ML estimates for known or invented materials (not calculations).

Task: estimate the ML-r²SCAN result for NbCoIrZn in Pm.
Answer: mean sound speed 2.81 km/s